# Learned estimates of DFT results for materials that may not exist

Q: What does ML-DD-r2SCANH with spin-orbit coupling give for Rb<sub>2</sub>ZnFeSnSe<sub>5</sub> (I-4, no. 82)?
A: The estimated band gap is 2.2 eV.

Q: What does ML-hybrid DFT (HSE06) give for ZrSnI<sub>6</sub> (R3, no. 146)?
A: The estimated band gap is 2.2 eV.

Q: What does ML-hybrid DFT (HSE06) give for Mo<sub>5</sub>O<sub>12</sub>F<sub>3</sub> (P1, no. 1)?
A: The estimated band gap is 0.1 eV.

Q: What does ML-hybrid DFT (HSE06) give for CaPbSnGeTe4 (Pmmm)?
A: The estimated band gap is 0.4 eV.